# ML estimates for possibly hypothetical materials

We ran ML-DFT-r2SCAN on HfTi2TlC (Cmme) and found that its modulus of rigidity (G) is 85 GPa. When Ca2MnRh4S3 (P-4m2) is calculated with ML-DFT-r2SCAN, the bulk modulus K is 121 GPa.